Estimated by a model fitted to DFT

4H-SiC, C atom at an interstitial site beside a Ti atom occupying a Si site by surrogate HSE06 → binding energy (positive if they attract) (Ti_Si(0) + C_i(-2) → Ti_Si–C_i(-2)) 1.52 eV